Estimates for ideal, clean interfaces

We ran surrogate r2SCAN+rVV10 on tetragonal W2B(211) on a tetragonal GeO2(110) substrate (remark: this method failed a lab check: work of separation) and found that its W_sep is 1.9 J/m². We ran surrogate r2SCAN+rVV10 on ferroelectric orthorhombic ZrO2(100) on a hexagonal ZnO(10-10) substrate and found that its W_sep is 1.8 J/m². We ran surrogate r2SCAN+rVV10 on Fm-3m Ir(111) on P63/mmc Lu(10-10) and found that its W_sep is 5.1 J/m². We ran surrogate r2SCAN+rVV10 on bcc Ta(100) on an orthorhombic SrGd2O4(001) substrate (remark: this method failed a lab check: work of separation) and found that its W_sep is 2.7 J/m². When tetragonal BaWO4(001) on a double perovskite Ca3WO6(001) substrate is calculated with surrogate r2SCAN+rVV10, the W_sep is 1.4 J/m². We ran surrogate r2SCAN+rVV10 on tetragonal Pb2ZrTiO6(100) [perovskite (110)] on a perovskite YScO3(001) substrate and found that its W_sep is 3.2 J/m². When cubic YN(100) on a rhombohedral Al2O3(0001) substrate is calculated with surrogate r2SCAN+rVV10, the W_sep is 1.9 J/m². When orthorhombic Sr2SnS4(100) on a tetragonal CsAuCl3(112) substrate is calculated with surrogate r2SCAN+rVV10, the W_sep is 0.5 J/m². When tetragonal TaO2(101) on an orthorhombic CrB(021) substrate is calculated with surrogate r2SCAN+rVV10, the W_sep is 4.1 J/m². When cubic TiC(100) on a hexagonal C(0001) substrate is calculated with surrogate r2SCAN+rVV10, the W_sep is 0.4 J/m². When hexagonal Nb2AlC(0001) on a C15 PrMg2(111) substrate is calculated with surrogate r2SCAN+rVV10, the W_sep is 2.9 J/m². We ran surrogate r2SCAN+rVV10 on WC-type MoP(10-10) on a hexagonal MgB2(10-11) substrate and found that its W_sep is 2.2 J/m². When CrB-type TaB(001) on an orthorhombic MoP2(021) substrate is calculated with surrogate r2SCAN+rVV10, the W_sep is 3.1 J/m². We ran surrogate r2SCAN+rVV10 on γ′-Cu3Al(100) on an orthorhombic BaSi2O5(100) substrate (remark: this method failed a lab check: work of separation) and found that its W_sep is 0.4 J/m². When cubic Mg2Sn(111) on an orthorhombic Sr2Ge(010) substrate is calculated with surrogate r2SCAN+rVV10, the W_sep is 1.2 J/m². We ran surrogate r2SCAN+rVV10 on orthorhombic Pd3S(110) on a monoclinic Pt5Se4(001) substrate and found that its W_sep is 2 J/m². We ran surrogate r2SCAN+rVV10 on P63/mmc Hf2S(0001) on Pn-3m Cu2O(110) (remark: this method failed a lab check: work of separation) and found that its W_sep is 3.9 J/m². When I4/mmm In(101) on P63/mmc Ru(0001) is calculated with surrogate r2SCAN+rVV10, the W_sep is 3 J/m². We ran surrogate r2SCAN+rVV10 on L10 MnPt(110) on an ilmenite-type CaSnO3(10-14) substrate (remark: this method failed a lab check: work of separation) and found that its W_sep is 1.8 J/m². We ran surrogate r2SCAN+rVV10 on Pm-3m YbPd(111) on P63/mmc Ho(0001) and found that its W_sep is 2.9 J/m². When bcc Cs(110) on a wurtz-stannite Cu2CdSiSe4(010) substrate is calculated with surrogate r2SCAN+rVV10 (remark: this method failed a lab check: work of separation), the W_sep is 0.6 J/m². We ran surrogate r2SCAN+rVV10 on Pm-3m BaMoO3(100) on R-3m CaCN2(01-12) (remark: this method failed a lab check: work of separation) and found that its W_sep is 1.2 J/m². When an Ag(001)/C-terminated Ti3AlC(111) stack is calculated with surrogate r2SCAN+rVV10 (remark: this method has passed no lab check, and failed one on pairs that react), the W_sep is 2.4 J/m². We ran surrogate r2SCAN+rVV10 on P21/m TiS3(10-1) on R-3m SrCN2(01-12) and found that its W_sep is 0.5 J/m². We ran surrogate r2SCAN+rVV10 on cubic Ir(111) on a MAX-phase Ti2AlN(0001) substrate and found that its W_sep is 6.5 J/m². We ran surrogate r2SCAN+rVV10 on P4/mmm K2PtCl4(001) on Fm-3m BaTe(100) and found that its W_sep is 0.2 J/m². We ran surrogate r2SCAN+rVV10 on NiAs-type RhTe(10-11) on a rhombohedral Pt3Te4(0001) substrate and found that its W_sep is 0.7 J/m². We ran surrogate r2SCAN+rVV10 on rhombohedral LiPb(01-12) on a trigonal SiO2(01-11) substrate (remark: this method failed a lab check: work of separation) and found that its W_sep is 1.5 J/m². We ran surrogate r2SCAN+rVV10 on monoclinic Bi2Se3O10(100) on a rhombohedral Bi2Se3(0001) substrate and found that its W_sep is 0.2 J/m². When tetragonal Co2B(101) on a hexagonal Be(10-10) substrate is calculated with surrogate r2SCAN+rVV10, the W_sep is 4.5 J/m². When orthorhombic BaTiO3(010) on a trigonal BiPO4(10-10) substrate is calculated with surrogate r2SCAN+rVV10, the W_sep is 1.1 J/m². When a CoAl(110)/YF3(010) stack is calculated with surrogate r2SCAN+rVV10 (remark: this method failed a lab check: a work of adhesion's change between two substrates), the W_sep is 0.3 J/m².